tetragonal PrOBr(001) deposited on hexagonal InGaO₃(112̄0); ML-r2SCAN+rVV10 (remark: this method failed a lab check); work of separation 0.39 J/m²
monoclinic TaAs₂(201̄) deposited on tetragonal HfO₂(100); ML-r2SCAN+rVV10 (remark: this method failed a lab check); work of separation 0.87 J/m²
tetragonal FePd(101) deposited on rhombohedral YOF(0001); ML-r2SCAN+rVV10 (remark: this method failed a lab check); work of separation 0.56 J/m²
hexagonal NbN(101̄0) deposited on cubic Ir₂P(100); ML-r2SCAN+rVV10 (remark: this method failed a lab check); work of separation 3.78 J/m²
trigonal PtTe₂(0001) deposited on rhombohedral BaGeF₆(112̄0); ML-r2SCAN+rVV10 (remark: this method failed a lab check); work of separation 0.23 J/m²
trigonal CaMg₂Sb₂(0001) deposited on orthorhombic AlInN₂(010) [wurtzite (10-10)]; ML-r2SCAN+rVV10 (remark: this method failed a lab check); work of separation 1.64 J/m²
orthorhombic Ni₂Si(001) deposited on orthorhombic SiSe₂(110); ML-r2SCAN+rVV10 (remark: this method failed a lab check); work of separation 0.66 J/m²
cubic ScPd₃(100) deposited on hexagonal Ti₅Si₃(101̄0); ML-r2SCAN+rVV10 (remark: this method failed a lab check); work of separation 4.50 J/m²
tetragonal MnPd(110) deposited on cubic Pt(111); ML-r2SCAN+rVV10 (remark: this method failed a lab check); work of separation 4.08 J/m²
cubic NaBr(100) deposited on orthorhombic Ca₂SnO₄(010); ML-r2SCAN+rVV10 (remark: this method failed a lab check); work of separation 0.77 J/m²
hexagonal Zn(0001) deposited on orthorhombic BiInO₃(100); ML-r2SCAN+rVV10 (remark: this method failed a lab check); work of separation 0.79 J/m²
hexagonal Mg(101̄0) deposited on tetragonal Ti₅Si₄(001); ML-r2SCAN+rVV10 (remark: this method failed a lab check); work of separation 2.20 J/m²
Pm-3m HfRu(111) on P42/mnm SnO2(100); ML-r2SCAN+rVV10 (remark: this method failed a lab check); work of separation 4.17 J/m²
triclinic Ca₂V₂O₇(001) deposited on cubic SrTe(100); ML-r2SCAN+rVV10 (remark: this method failed a lab check); work of separation 0.55 J/m²
cubic Na(110) deposited on orthorhombic RuP₂(001); ML-r2SCAN+rVV10 (remark: this method failed a lab check); work of separation 1.58 J/m²
hexagonal MnAs(101̄0) deposited on cubic LaTe(100); ML-r2SCAN+rVV10 (remark: this method failed a lab check); work of separation 1.29 J/m²
tetragonal ZrO₂(001) deposited on rhombohedral NaErS₂(101̄4); ML-r2SCAN+rVV10 (remark: this method failed a lab check); work of separation 0.87 J/m²
TiSi₂(021) [Cmcm] deposited on cubic GaN(110), coincidence cell 2; ML-r2SCAN+rVV10 (remark: this method failed a lab check); work of separation 2.09 J/m²
P-3m1 SrMg2Bi2(0001) on Cmc21 Mg2PN3(100); ML-r2SCAN+rVV10 (remark: this method failed a lab check); work of separation 1.14 J/m²
P-62m Pt2Ge(10-10) on P3121 GeO2(10-11); ML-r2SCAN+rVV10 (remark: this method failed a lab check); work of separation 1.76 J/m²
cubic NiSi₂(111) deposited on cubic TbZn(110); ML-r2SCAN+rVV10 (remark: this method failed a lab check); work of separation 2.72 J/m²
tetragonal Sn(110) deposited on rhombohedral ZnPtF₆(123̄2), coincidence cell 2; ML-r2SCAN+rVV10 (remark: this method failed a lab check); work of separation 1.45 J/m²
P41212 SiO2(100) on Pm-3m BaSnO3(100); ML-r2SCAN+rVV10 (remark: this method failed a lab check); work of separation 2.47 J/m²
trigonal Mg₄Ta₂O₉(0001) deposited on cubic Cs(111); ML-r2SCAN+rVV10 (remark: this method failed a lab check); work of separation 1.02 J/m²